Rough figures, taken from calculations and perturbed at random

Within approximate r2SCAN, the N_C-V_C pair carrying total charge +2 in SiC (3C, unpaired electrons: 1) is found to have a migration barrier (in all three dimensions) of 4.7 eV. Within approximate r2SCAN, the +2 state of diffusing Mo interstitials in Si2N2O (space group Cmc21) (orthorhombic, unpaired electrons: 4) is found to have an activation energy for migration (along [0 0 1]) of 0.55 eV. Within approximate r2SCAN, O migration by the vacancy mechanism in ZnS (space group F-43m) (zinc-blende, on S's site, paired with a vacancy of S, charge +2) is found to have a migration barrier (in all three dimensions) of 1.88 eV. Within approximate HSE06, the interstitial Mg atom [+2] in AlN (wurtzite) is found to have an activation energy for migration (within the (0 0 1) plane) of 1.97 eV.